Rough figures, taken from calculations and perturbed at random

approximate hybrid DFT (HSE06) gives N on O's site in rutile GeO2 in P42/mnm (remark: N_O(+5) can rearrange into a lower defect; N_O(+5) may not be converged; the host may rearrange around N_O(+4); the host may rearrange around N_O(+5)) a (5+/4+) CTL below the CBM of 2.83 eV. approximate hybrid DFT (HSE06) predicts that the scandium-tantalum pair (Sc_Hf–Ta_Hf) in polar orthorhombic hafnium dioxide in Pca21, no. 29 (remark: some electrons of Sc_Hf–Ta_Hf(-5) may be the host's own; Sc_Hf–Ta_Hf(-5) may not be converged; some electrons of Sc_Hf–Ta_Hf(-6) may be the host's own; Sc_Hf–Ta_Hf(-6) may not be converged) has a (5−/6−) CTL below the CBM of 0.06 eV. approximate hybrid DFT (HSE06) gives interstitial carbon (C_i) in cubic diamond (carbon) a (0/−) CTL below the CBM of 1.08 eV. approximate hybrid DFT (HSE06) predicts that B on Si's site next to Hf on Si's site in β-Si3N4 in P63/m (remark: some electrons of B_Si–Hf_Si(-2) may be the host's own) has a (−/2−) CTL below the CBM of 0.35 eV. approximate hybrid DFT (HSE06) predicts that the carbon-calcium pair (C_O–Ca_Ga) in β-gallia has a (0/2−) CTL below the CBM of 0.22 eV. approximate hybrid DFT (HSE06) gives the carbon-lanthanum pair (C_O–La_Zr) in ordered Hf0.5Zr0.5O2 in Pc, no. 7 (alloy with ordered site occupancy) a (0/−) CTL below the CBM of 2.37 eV. approximate hybrid DFT (HSE06) gives the gallium-phosphorus pair (Ga_Si–P_C) in 4H-silicon carbide (remark: at or just beyond a band edge in HSE06) a (+/0) CTL below the CBM of 3.12 eV. approximate hybrid DFT (HSE06) gives a germanium–silicon divacancy (V_Ge–V_Si) in zinc-blende Si0.5Ge0.5 (alloy with ordered site occupancy) (remark: v_Ge–v_Si can rearrange into a lower defect) a (2−/3−) CTL below the CBM of -0.19 eV. approximate hybrid DFT (HSE06) gives the carbon-carbon pair (C_B–C_B) in hexagonal boron nitride a (+/0) CTL below the CBM of 1.79 eV.